Machine-learning estimates, not calculations

cubic CdS (110)/tetragonal CdSiAs2 (101) junction
functional: ML-r²SCAN+rVV10
work of interfacial separation: 0.61 J/m2

orthorhombic Ni2Ge (001)/orthorhombic Cu2SnTe3 (010) junction
functional: ML-r²SCAN+rVV10
work of interfacial separation: 1.76 J/m2

hexagonal Zr3Al3C5 (0001)/hexagonal Dy (10-10) junction
functional: ML-r²SCAN+rVV10
work of interfacial separation: 2.89 J/m2

trigonal IrGe4 (10-11)/cubic HfRu (110) junction
functional: ML-r²SCAN+rVV10
work of interfacial separation: 3.25 J/m2

zircon-structured YPO4 (100) with a CuPd (110) overlayer
functional: ML-r²SCAN+rVV10
remark: this method failed a lab check: a work of adhesion's change between two substrates
work of separation (WoS): 0.85 J/m2

Zn(0001) on Si3N4(10−10) (β-silicon nitride structure)
functional: ML-r²SCAN+rVV10
remark: this method failed its lab check
work of separation (WoS): 0.97 J/m2

tetragonal BaTiO3 (100)/cubic KMgH3 (110) junction
functional: ML-r²SCAN+rVV10
work of interfacial separation: 1.26 J/m2

orthorhombic InI (111)/GaSe (0001) (P-6m2) junction
functional: ML-r²SCAN+rVV10
work of interfacial separation: 0.23 J/m2

tetragonal Ta2Se (001)/orthorhombic Pt2Ge3 (201) junction
functional: ML-r²SCAN+rVV10
work of interfacial separation: 0.71 J/m2

cubic Al (111)/rhombohedral Cr2O3 (0001) junction
functional: ML-r²SCAN+rVV10
remark: this method failed a lab check: work of separation
work of interfacial separation: 2.75 J/m2

Fm-3m KBr(100) on R-3m KErTe2(10-14)
functional: ML-r²SCAN+rVV10
work of interfacial separation: 0.48 J/m2

Rh(001) on ZrSi(111) (FeB structure)
functional: ML-r²SCAN+rVV10
remark: this method has passed no lab check, and failed one on pairs that react
work of separation (WoS): 4.92 J/m2